README: all listed values are machine-learned estimates of what the stated method would give and should not be cited as calculations or measurements. Some random noise has been added.

Turning to Bi(0001)/Al-ended V$_{2}$AlC(0001) (211 MAX type) with 4.4 Cr atoms per square nanometre between film and substrate (remark: this method has passed no lab check, and failed one on pairs that react), the ML-estimated r²SCAN+rVV10 relaxed separation work (lower of the values for leaving the impurity on the film or on the substrate) amounts to 1.7 J/m².
The interfacial work of separation that ML-estimated r²SCAN+rVV10 assigns to the Re(0001)/PdSi(011) (MnP type) junction incorporating O at a coverage of 0.58 ML (remark: this method has passed no lab check, and failed one on pairs that react) is 1.5 J/m².
The segregation energy (negative when the best interface site is more stable than a site inside the semiconductor) obtained with ML-estimated r2SCAN for Al on the Si sublattice located at the Si(111)/LaRh$_{3}$ (relaxed from COD 1539391) boundary (remark: an idealized interface) is -1.5 eV.
ML-estimated r²SCAN+rVV10 work of adhesion (energy per area to part the interface into relaxed surfaces, leaving the impurity where the energy is lower) for the interface between V(110) and V-ended V$_{2}$AlC(0001) (211 MAX type) containing 11.3 atoms/nm² of Cl (remark: this method has passed no lab check, and failed one on pairs that react): 1.26 J/m².
For the separation energy per unit area (after relaxation, impurity kept on the side that minimizes the energy) of the Ga(010)/WSi$_{2}$(101) (molybdenum disilicide type) stack with S at a dose of 3.7e14 cm^-2 between the layers (remark: not checked against measurements), ML-estimated r2SCAN yields 1.1 J/m².
In the ML-estimated r2SCAN description of one Te atom in place of a host Ge atom at the interface of Er$_{3}$Si$_{5}$ on Ge(110) (remark: an idealized interface), the segregation energy per atom (most stable interface position minus a position inside the semiconductor) is -3.13 eV.
Going by ML-estimated r2SCAN, the bulk-to-interface segregation energy for Sb on a host lattice site at the GdSi/Ge(110) interface (remark: an idealized interface) should be -2.0 eV.
Modelling the aluminum-bismuth pair (Al_i–Bi_C) in zinc-blende SiC with ML-estimated HSE06, one finds that the E_b (neutral defects, energy released on pairing) is about -0.3 eV.
Within ML-estimated r2SCAN, the relaxed separation work for Au(111) on CoSi(110) (FeSi type) with 7.4e14 B atoms per square centimetre where the two meet (remark: not checked against measurements) comes to about 1.4 J/m².
When a single Cl interstitial at the buried interface of Ti$_{5}$Si$_{3}$-covered Ge(110) (remark: an idealized interface) is treated with ML-estimated r2SCAN, the dopant segregation energy (best interface site relative to the semiconductor interior, negative if the interface is preferred) is -3.9 eV.
We consider a film of Pt(111) on La-ended La$_{2}$SiO$_{5}$(010) (X1 oxyorthosilicate type) with a sheet density of 8.1e14 Ti atoms per cm² at the interface (remark: not checked against measurements), for which the ML-estimated r2SCAN work of separation is 1.0 J/m².
Property: binding energy (positive if they attract) (between neutral defects); system: the Au-Zn pair (Au_i–Zn_i) in 2H-WSe2; ML-estimated HSE06 value: 0.9 eV.
Going by ML-estimated r2SCAN, the interface segregation energy (referenced to the dopant inside the semiconductor, negative if the best interface site attracts it) for a-ScTaO$_{4}$ on SiGe(001) with a single H interstitial at the interface (remark: an idealized interface; a learned potential made the glass) should be -0.9 eV.
At the ML-estimated r2SCAN level, the segregation energy (dopant energy at the best interface site minus that inside the semiconductor) for Sn at a site normally held by Si at the interface of Au on Si(111) (remark: an idealized interface) is -0.8 eV.
Result for Ta$_{2}$C(0001) (anti-CdI2 type) covered first with F at 10.9 atoms per nm² and then with Cr(110) (remark: not checked against measurements), ML-estimated r2SCAN level, work of adhesion (energy per area to part the interface into relaxed surfaces, leaving the impurity where the energy is lower): about 1.32 J/m².
Applied to an extra Zn atom between lattice sites located at the SiGe(001)/ScGe (CrB type) boundary (remark: an idealized interface), ML-estimated r2SCAN gives the interfacial segregation energy (energy at the preferred interface site, taking the semiconductor interior as zero) as -0.9 eV.
Based on ML-estimated r2SCAN, the interfacial work of separation (both surfaces relaxed, impurity retained by the one that binds it more strongly) for an interface holding 3.8 H atoms per square nanometre between Cr(110) and SiO$_{2}$(111) (α-cristobalite structure) (remark: not checked against measurements) is estimated at 0.9 J/m².
Within ML-estimated r²SCAN+rVV10, the work of adhesion (energy per area to part the interface into relaxed surfaces, leaving the impurity where the energy is lower) for the interface between Au(001) and Pd$_{2}$Si(11-21) (Fe2P type) containing F impurities at 3.8e14 cm⁻² (remark: this method has passed no lab check, and failed one on pairs that react) comes to 1.5 J/m².
